Properties predicted by machine learning for materials that may not exist (not first-principles results):

Compound & Symmetry & Theory & ∂E$_g$/∂p [meV/GPa] \\
\hline
YBiTe3 & R3m & ML-r2SCAN+rVV10 & -111 \\
O$_{12}$H$_8$I$_2$N$_2$ & P2$_1$/c & ML-r2SCAN+rVV10 & 7 \\